formula  space group  method  result
lanthanum in rhodium at 700 K  -  ML-DFT (r2SCAN)  grain-boundary segregation free energy ΔG_seg -1.80 eV
Ac1 Ba1 Cu1 Se1 Te2  Cmcm  ML-r²SCAN+rVV10  bulk modulus B_0 43.2 GPa